Within ML-r²SCAN, Sr2ZrRh4Sb3 [P-4m2] is found to have an imaginary part of the dielectric constant due to interband transitions at 1.5 eV of 16.
Cl7P10I [P-31m] was studied in ML-r²SCAN, where its Debye characteristic temperature from the first moment of the phonon spectrum equals 469 K.